Estimated by a model fitted to DFT

We ran ML-estimated HSE06 on the complex formed by hydrogen at an interstitial site and a silicon interstitial in zinc-blende SiGe (ordered alloy structure) and found that its E$_{b}$ (neutral defects, isolated defects minus complex) is 2 eV.
We ran ML-HSE06 on the complex formed by an indium dopant on a hafnium site and a selenium dopant on an oxygen site in monoclinic HfO$_{2}$ [P2$_{1}$/c, #14] and found that its E$_{b}$ (In$_{Hf}$′ + Se$_{O}^{••••}$ -> (In$_{Hf}$–Se$_{O}$)$^{•••}$, isolated defects minus complex) is 1.68 eV.
When the complex formed by a calcium dopant on a gallium site and an iron dopant on a gallium site in GaAs is calculated with ML-predicted HSE06, the E$_{b}$ (neutral defects, isolated defects minus complex) is 0.25 eV.
When the complex formed by a fluorine dopant on a phosphorus site and a tellurium dopant on a phosphorus site in GaP is calculated with ML-predicted HSE06 (remark: shallow levels aren't counted), the (3+/1+) level relative to the valence band maximum is 0.51 eV.
We ran ML-estimated HSE06 on the complex formed by a fluorine dopant on an oxygen site and a tin dopant on a magnesium site in MgO and found that its E$_{b}$ (F$_{O}^{•}$ + Sn$_{Mg}^{••}$ -> (F$_{O}$–Sn$_{Mg}$)$^{•••}$, isolated defects minus complex) is -1.13 eV.
When the complex formed by a tantalum dopant on a hafnium site and a titanium dopant on a hafnium site in zircon-type HfSiO$_{4}$ is calculated with ML-estimated HSE06, the E$_{b}$ (Ta$_{Hf}$′ + Ti$_{Hf}$′ -> (Ta$_{Hf}$–Ti$_{Hf}$)′′, isolated defects minus complex) is -0.02 eV.
We ran ML-predicted HSE06 on the complex formed by a calcium dopant on an aluminum site and a potassium dopant on an aluminum site in AlAs and found that its E$_{b}$ (Ca$_{Al}^{×}$ + K$_{Al}^{••}$ -> (Ca$_{Al}$–K$_{Al}$)$^{••}$, isolated defects minus complex) is 0.5 eV.
When Y migration by the vacancy mechanism in TiN [Fm-3m] (rock-salt, on N's site, paired with a vacancy of N) is calculated with surrogate r2SCAN, the migration barrier is 4.17 eV.
We ran estimated HSE06 on the complex formed by a strontium dopant on a silicon site and a silicon monovacancy in alpha-quartz SiO$_{2}$ [P3$_{2}$21, #154] and found that its E$_{b}$ (Sr$_{Si}$′′ + V$_{Si}^{×}$ -> (Sr$_{Si}$–V$_{Si}$)′′, isolated defects minus complex) is 3.59 eV.
When Be on Si's site next to Zr on Si's site in 3C-SiC [F-43m] is calculated with ML-estimated HSE06, the E$_{b}$ (Be$_{Si}^{×}$ + Zr$_{Si}^{×}$ -> (Be$_{Si}$–Zr$_{Si}$)$^{×}$, isolated defects minus complex) is 0.3 eV.
When the complex formed by a hafnium dopant on a boron site and an iodine dopant on a nitrogen site in c-BN is calculated with ML-HSE06, the E$_{b}$ (neutral defects, isolated defects minus complex) is 2.21 eV.
When migration of the iron interstitial in InGaZnO$_{4}$ [P2/m, #10] (ordered crystalline, singly positive) is calculated with estimated r2SCAN, the migration barrier is 0.44 eV.